Surrogate-model predictions

Mg in place of one Hf atom paired with Ni at a Hf site in monoclinic HfO2 was studied in surrogate HSE06, where its binding energy (positive if they attract) (Mg_Hf(-2) + Ni_Hf(-3) → Mg_Hf–Ni_Hf(-5)) equals -0.95 eV.